At the ML-r2SCAN+rVV10 level, Si(HPO4)2 (P1) shows a predicted band gap Eg of 6.79 eV.
At the ML-HSE level, C₁₇H₁₅N₂O₂ (Cc, No. 9) shows a predicted band gap Eg of 2.86 eV.
According to ML-r2SCAN+rVV10 with HSE06 band edges, Cd(10-10) [P6₃/mmc] on Zn₂SnO₄(001) [Imma] [spinel (100)] (remark: this method failed a lab check) has a Schottky barrier height for electrons of 0.07 eV.
According to ML-r²SCAN, ZnBa₂O₃ (C2/c, No. 15) has a directionally averaged lattice thermal conductivity κl at 300 K for a monoisotopic composition (Peierls–Boltzmann equation, r2SCAN) of 1.86 W/m-K.
At the ML-r2SCAN+rVV10 level, amorphous B60C31Si5O4 at 1.337 g/cm³ (remark: a learned potential made the glass) shows a Young's modulus (Y) of 94 GPa.
According to ML-r²SCAN, ThAg₈S₆ (Pna2₁, No. 33) has an electronic contribution to the dielectric constant from r2SCAN of 8.3.
At the ML-HSE level, Hg₃CaTe₄ (Pmmn, No. 59) shows an ε_inf of 8.5.
At the ML-PBEsol with spin–orbit coupling level, InNi₅La₁₂ (Immm, No. 71) shows an electron-phonon resistivity at 300 K of 253 micro-ohm cm.
At the ML-r2SCAN+rVV10 level, amorphous Bi₀.₄₈Al₀.₃₁Hf₀.₂₁O₁.₆ (remark: a learned potential made the glass) shows a Young's modulus (Y) of 78 GPa.
At the ML-r2SCAN+rVV10 level, Pnma NiGe(101) on P63/mmc Pt2B(0001) (remark: this method failed a lab check) shows a work of separation of 3.38 J m-2.
At the ML-r²SCAN level, Bi₂SmS₃ (Fm-3m, No. 225) shows a compression modulus of 61 GPa.
According to ML-r²SCAN, Zn₃Ni₃Ca₂ (Pmmm, No. 47) has a plasma frequency of 4.23 eV.